formula & space group & functional & enthalpy of formation [eV atom⁻¹] \\
\hline
Au$_3$PtGa$_2$Mn$_2$Tm & P3$_1$21, trigonal & ML-r2SCAN & -0.57 \\
La-Rh-Ga compound La$_5$Rh$_3$Ga$_2$ & I2$_1$3, cubic & ML-r2SCAN & -0.77 \\